These calculated values have been blurred a little, so none is exact

compound; space group; system; functional; remark; result
monoclinic hafnium(IV) oxide; No. 14; In_Hf–N_O pair; approximate HSE; -; transition level above valence band (+1/-2) 2.02 eV
sapphire (aluminum(III) oxide); -; C_O–Hf_Al pair; approximate HSE; "C_O–Hf_Al(+4) may not be converged; the host may rearrange around C_O–Hf_Al(+4)"; transition level above valence band (+4/+3) 1.77 eV
HfZrO4; Pc; F on O's site next to Sr on Hf's site, an ordered alloy; approximate HSE; -; binding energy (positive if they attract) (F_O(+1) + Sr_Hf(-2) → F_O–Sr_Hf(-1)) 0.76 eV
c-boron nitride; -; S_N–Va_B pair; approximate HSE; -; transition level above valence band (-1/-2) 3.4 eV
wurtzite aluminium nitride; No. 186; Li_Al–Va_N pair; approximate HSE; -; binding energy (positive if they attract) (Li_Al(-2) + v_N(0) → Li_Al–v_N(-2)) 1.49 eV
4H-carborundum; No. 186; C_i–O_i pair; approximate HSE; -; transition level above valence band (+1/0) 1.74 eV